Surrogate-model predictions

According to ML-estimated r2SCAN+rVV10, a film of hexagonal Co(0001) on TiSi2(001) (Fddd) has a work of separation of 4.28 J/m². According to ML-estimated r2SCAN+rVV10, a film of fcc Al(100) on cubic YZn(111) has a work of separation of 2.4 J/m². At the ML-estimated r2SCAN+rVV10 level, a film of monoclinic Ta2Te3(20-1) on cementite-type Cr3C(010) shows a work of separation of 2.08 J/m². According to ML-estimated r2SCAN+rVV10, NiAl(110) on YAlO3(010) (orthorhombic perovskite structure) (remark: this method failed a lab check: a work of adhesion's change between two substrates) has a work of separation of 2.04 J/m². According to ML-estimated r2SCAN+rVV10, Hf(0001) on V-ended V2AlC(0001) (211 MAX structure) (remark: this method has passed no lab check, and failed one on pairs that react) has a work of separation of 4.46 J/m². At the ML-estimated r2SCAN+rVV10 level, a film of CsCl-type HoHg(111) on cubic CdTe(111)A (remark: this method failed a lab check: work of separation) shows a work of separation of 1.77 J/m². At the ML-estimated r2SCAN+rVV10 level, a film of cubic YP(100) on cubic PbSe(100) (remark: this method failed a lab check: work of separation) shows a work of separation of 0.56 J/m². According to ML-estimated r2SCAN+rVV10, Fddd TiGe2(001) on Fm-3m CeO2(111) (remark: this method failed a lab check: work of separation) has a work of separation of 1.7 J/m². At the ML-estimated r2SCAN+rVV10 level, a film of L12 ScRh3(100) on orthorhombic IrGe(011) shows a work of separation of 3.55 J/m². At the ML-estimated r2SCAN+rVV10 level, a film of tetragonal Mo5Si3(110) on hexagonal LiPd(0001) shows a work of separation of 3.67 J/m². At the ML-estimated r2SCAN+rVV10 level, a film of rutile IrO2(100) on tetragonal Sn(100) shows a work of separation of 2.18 J/m². According to ML-estimated r2SCAN+rVV10, a film of cubic LuMg(110) on tetragonal Sn(101) has a work of separation of 2.13 J/m².